Surrogate-model predictions

{"formula": "tetragonal Ta₂B (101) on top of rhombohedral Y₂C (0001)", "xc": "estimated r2SCAN+rVV10", "ideal work of separation (W_sep) [J m⁻²]": 2.7}
{"formula": "tetragonal SrS₂ (001) on top of B1 LiF (100)", "xc": "estimated r2SCAN+rVV10", "ideal work of separation (W_sep) [J m⁻²]": 0.2}
{"formula": "tetragonal CrO₂ (110) on top of tetragonal ZrAl₃ (101)", "xc": "estimated r2SCAN+rVV10", "ideal work of separation (W_sep) [J m⁻²]": 3.5}
{"formula": "cubic Co₂MnGa (100) on top of orthorhombic Bi₂MoO₆ (110)", "xc": "estimated r2SCAN+rVV10", "remark": "this method failed a lab check: work of separation", "ideal work of separation (W_sep) [J m⁻²]": 1.9}